{"formula": "Pd7Ca3B2", "sg": "R-3m, rhombohedral", "xc": "ML-r2SCAN, quasi-harmonic to first order", "mean linear thermal expansion coefficient at 300 K from r2SCAN [10⁻⁶/K]": 12.8}
{"formula": "Ag8LaAc7O16", "sg": "R-3m, rhombohedral", "xc": "ML-r2SCAN, quasi-harmonic to first order", "mean linear thermal expansion coefficient at 300 K from r2SCAN [10⁻⁶/K]": 3.3}
{"formula": "Ti8ON7", "sg": "Fm-3m, cubic", "xc": "ML-r2SCAN", "orientation-averaged linear expansion coefficient α(300 K) [10⁻⁶/K]": 7.0}
{"formula": "NiMgP", "sg": "Pnma, orthorhombic", "xc": "ML-r2SCAN, quasi-harmonic to first order", "mean linear thermal expansion coefficient at 300 K from r2SCAN [10⁻⁶/K]": 15.4}
{"formula": "RaGe", "sg": "Cmcm", "xc": "ML-r2SCAN, quasi-harmonic to first order", "mean linear thermal expansion coefficient at 300 K from r2SCAN [10⁻⁶/K]": 17.7}
{"formula": "FeCo5Sn5Ge2", "sg": "Fm-3m", "xc": "ML-r2SCAN", "orientation-averaged linear expansion coefficient α(300 K) [10⁻⁶/K]": 13.5}
{"formula": "As2Te3", "sg": "P31, trigonal", "xc": "ML-r2SCAN", "orientation-averaged linear expansion coefficient α(300 K) [10⁻⁶/K]": 17.8}
{"formula": "Co7ZnSe2S14", "sg": "P-3m1, trigonal", "xc": "ML-r2SCAN+rVV10", "orientation-averaged linear expansion coefficient α(300 K) [10⁻⁶/K]": 10.1}
{"formula": "RuPdO4", "sg": "P2/m, monoclinic", "xc": "ML-r2SCAN, quasi-harmonic to first order", "mean linear thermal expansion coefficient at 300 K from r2SCAN [10⁻⁶/K]": 5.3}
{"formula": "Y3As2Te", "sg": "Cm, monoclinic", "xc": "ML-r2SCAN, quasi-harmonic to first order", "mean linear thermal expansion coefficient at 300 K from r2SCAN [10⁻⁶/K]": 10.5}
{"formula": "NaAgAs2", "sg": "Pna21", "xc": "ML-r2SCAN+rVV10, quasi-harmonic to first order", "mean linear thermal expansion coefficient at 300 K from r2SCAN [10⁻⁶/K]": 19.0}
{"formula": "ZnIr2Ba3", "sg": "P21/c, monoclinic", "xc": "ML-r2SCAN, quasi-harmonic to first order", "mean linear thermal expansion coefficient at 300 K from r2SCAN [10⁻⁶/K]": 13.6}